a-Si$_{0.55}$Bi$_{0.45}$O$_{1.4}$N$_{0.25}$; ML-r²SCAN with HSE06's shift (remark: a learned potential made the glass; this method failed a lab check); estimated Tauc bandgap E$_g$ 3.7 eV
a-Ta$_2$O$_5$-MgO-HfO$_2$ (molar ratio 55:26.4:18.6); ML-r²SCAN with HSE06's shift (remark: a learned potential made the glass; this method failed a lab check); estimated Tauc bandgap E$_g$ 4.8 eV
a-Se$_{38}$Si$_{29}$Ge$_{26}$As$_7$; ML-r²SCAN with HSE06's shift (remark: a learned potential made the glass; this method failed a lab check); estimated Tauc bandgap E$_g$ 1.1 eV
a-Se$_{57}$Te$_{24}$P$_{14}$As$_5$; ML-r²SCAN with HSE06's shift (remark: a learned potential made the glass; this method failed a lab check); estimated Tauc bandgap E$_g$ 1.1 eV
a-Se$_{63}$Zn$_{23}$Bi$_{14}$; ML-r²SCAN with HSE06's shift (remark: a learned potential made the glass; this method failed a lab check); estimated Tauc bandgap E$_g$ 1.6 eV
amorphous Si63B19Li10P8 oxide; ML-r²SCAN with HSE06's shift (remark: a learned potential made the glass; this method failed a lab check); estimated Tauc bandgap E$_g$ 7.7 eV
a-CaO-MgO-ZnO (molar ratio 57:29:14); ML-r²SCAN with HSE06's shift (remark: a learned potential made the glass; this method failed a lab check); estimated Tauc bandgap E$_g$ 3.9 eV
a-Si$_{0.62}$Mg$_{0.2}$B$_{0.18}$O$_{1.2}$N$_{0.34}$; ML-r²SCAN with HSE06's shift (remark: a learned potential made the glass; this method failed a lab check); estimated Tauc bandgap E$_g$ 5.7 eV
amorphous Al61Mo30Ti9 oxide; ML-r²SCAN with HSE06's shift (remark: a learned potential made the glass; this method failed a lab check); estimated Tauc bandgap E$_g$ 4.0 eV
a-Ge$_{52}$Te$_{20}$Sb$_{17}$Se$_{11}$; ML-r²SCAN with HSE06's shift (remark: a learned potential made the glass; this method failed a lab check); estimated Tauc bandgap E$_g$ 0.3 eV
amorphous Ni81Mg19 oxynitride with 50% N; ML-r²SCAN with HSE06's shift (remark: a learned potential made the glass; this method failed a lab check); estimated Tauc bandgap E$_g$ 2.9 eV
a-Lu$_{0.99}$Sr$_{0.01}$O$_{0.86}$N$_{0.42}$; ML-r²SCAN with HSE06's shift (remark: a learned potential made the glass; this method failed a lab check); estimated Tauc bandgap E$_g$ 3.3 eV
amorphous Zr76Ti24 oxide; ML-r²SCAN with HSE06's shift (remark: a learned potential made the glass; this method failed a lab check); estimated Tauc bandgap E$_g$ 4.4 eV
a-Zr$_{0.89}$Al$_{0.11}$O$_{1.1}$N$_{0.57}$; ML-r²SCAN with HSE06's shift (remark: a learned potential made the glass; this method failed a lab check); estimated Tauc bandgap E$_g$ 3.3 eV
amorphous Si56Ca44 oxynitride with 37% N; ML-r²SCAN with HSE06's shift (remark: a learned potential made the glass; this method failed a lab check); estimated Tauc bandgap E$_g$ 5.0 eV
a-Se$_{61}$As$_{30}$Ge$_9$; ML-r²SCAN with HSE06's shift (remark: a learned potential made the glass; this method failed a lab check); estimated Tauc bandgap E$_g$ 1.6 eV
a-TiO$_2$-Ta$_2$O$_5$-ZrO$_2$ (molar ratio 75.3:12.4:12.4); ML-r²SCAN with HSE06's shift (remark: a learned potential made the glass; this method failed a lab check); estimated Tauc bandgap E$_g$ 4.1 eV
a-Te$_{44}$As$_{43}$Se$_{13}$; ML-r²SCAN with HSE06's shift (remark: a learned potential made the glass; this method failed a lab check); estimated Tauc bandgap E$_g$ 0.8 eV
a-SiO$_2$-B$_2$O$_3$-Al$_2$O$_3$-GeO$_2$ (molar ratio 56.8:20.6:8.4:14.2); ML-r²SCAN with HSE06's shift (remark: a learned potential made the glass; this method failed a lab check); estimated Tauc bandgap E$_g$ 6.3 eV
a-Si$_{0.73}$La$_{0.23}$Al$_{0.04}$O$_{0.59}$N$_{0.85}$; ML-r²SCAN with HSE06's shift (remark: a learned potential made the glass; this method failed a lab check); estimated Tauc bandgap E$_g$ 4.5 eV
a-Se$_{68}$Ge$_{20}$P$_{12}$; ML-r²SCAN with HSE06's shift (remark: a learned potential made the glass; this method failed a lab check); estimated Tauc bandgap E$_g$ 1.7 eV
amorphous Bi63Si37 oxide; ML-r²SCAN with HSE06's shift (remark: a learned potential made the glass; this method failed a lab check); estimated Tauc bandgap E$_g$ 3.8 eV
a-SnO$_2$-ZrO$_2$ (molar ratio 61:39); ML-r²SCAN with HSE06's shift (remark: a learned potential made the glass; this method failed a lab check); estimated Tauc bandgap E$_g$ 3.5 eV
a-Se$_{72}$Te$_{15}$Ge$_{13}$; ML-r²SCAN with HSE06's shift (remark: a learned potential made the glass; this method failed a lab check); estimated Tauc bandgap E$_g$ 1.3 eV
a-Sb$_{46}$Ga$_{31}$S$_{23}$; ML-r²SCAN with HSE06's shift (remark: a learned potential made the glass; this method failed a lab check); estimated Tauc bandgap E$_g$ 0.5 eV
a-HfO$_2$-SiO$_2$-Ta$_2$O$_5$ (molar ratio 86.7:11.2:2); ML-r²SCAN with HSE06's shift (remark: a learned potential made the glass; this method failed a lab check); estimated Tauc bandgap E$_g$ 5.4 eV
a-Te$_{51}$Se$_{37}$As$_{12}$; ML-r²SCAN with HSE06's shift (remark: a learned potential made the glass; this method failed a lab check); estimated Tauc bandgap E$_g$ 0.7 eV
a-TiO$_2$-Al$_2$O$_3$-SiO$_2$ (molar ratio 59.4:14.3:26.3); ML-r²SCAN with HSE06's shift (remark: a learned potential made the glass; this method failed a lab check); estimated Tauc bandgap E$_g$ 4.3 eV
a-SiO$_2$-Li$_2$O-P$_2$O$_5$ (molar ratio 65.8:22.8:11.4); ML-r²SCAN with HSE06's shift (remark: a learned potential made the glass; this method failed a lab check); estimated Tauc bandgap E$_g$ 7.2 eV
a-La$_{0.62}$Mg$_{0.38}$O$_{0.72}$N$_{0.39}$; ML-r²SCAN with HSE06's shift (remark: a learned potential made the glass; this method failed a lab check); estimated Tauc bandgap E$_g$ 2.9 eV
a-SiO$_2$-ZrO$_2$-MgO (molar ratio 53:36:11); ML-r²SCAN with HSE06's shift (remark: a learned potential made the glass; this method failed a lab check); estimated Tauc bandgap E$_g$ 5.7 eV
amorphous Ge30Te53S17; ML-r²SCAN with HSE06's shift (remark: a learned potential made the glass; this method failed a lab check); estimated Tauc bandgap E$_g$ 0.7 eV